# A fitted model's guesses

When Ga0.06Ge0.26As0.31S0.37 glass is calculated with ML-HSE06 (remark: a learned potential made the glass), the estimated band gap excluding tail states is 1.97 eV. When silicon tantalum titanium oxynitride glass (Ta/(Si+Ta+Ti) = 0.15, Ti/(Si+Ta+Ti) = 0.08, N/(N+O) = 0.17) is calculated with ML-r²SCAN (remark: a learned potential made the glass), the estimated bandgap with tail states is 2.41 eV. We ran ML-HSE06 on Mg0.41Si0.28Al0.16Sc0.15O1.44 glass (remark: a learned potential made the glass) and found that its estimated bandgap with tail states is 5.37 eV. When gallium lanthanum oxynitride glass (La/(Ga+La) = 0.49, N/(N+O) = 0.32) is calculated with ML-HSE06 (remark: a learned potential made the glass), the estimated bandgap with tail states is 3.42 eV. When Mn0.49Sb0.08S0.43 glass is calculated with ML-HSE06 (remark: a learned potential made the glass), the estimated band gap excluding tail states is 2.85 eV. When Ti0.57Si0.29Mg0.14O1.86 glass is calculated with ML-HSE06 (remark: a learned potential made the glass), the estimated bandgap with tail states is 4.17 eV. We ran ML-HSE06 on silicon magnesium oxynitride glass (Mg/(Si+Mg) = 0.35, N/(N+O) = 0.28) (remark: a learned potential made the glass) and found that its estimated bandgap with tail states is 4.38 eV. We ran ML-r²SCAN on Si0.51Mg0.38Sc0.11O1.56 glass (remark: a learned potential made the glass) and found that its estimated bandgap with tail states is 4.35 eV. We ran ML-r²SCAN on Si0.36Sc0.3Ta0.26Al0.08O1.94 glass (remark: a learned potential made the glass) and found that its estimated bandgap with tail states is 4.00 eV. We ran ML-HSE06 on amorphous Ge79Mg21 oxynitride with 27% N (remark: a learned potential made the glass) and found that its estimated bandgap with tail states is 3.57 eV. When Si0.18As0.38Te0.44 glass is calculated with ML-HSE06 (remark: a learned potential made the glass), the estimated band gap excluding tail states is 1.59 eV. We ran ML-HSE06 on Ge0.14As0.15Te0.71 glass (remark: a learned potential made the glass) and found that its estimated band gap excluding tail states is 1.29 eV.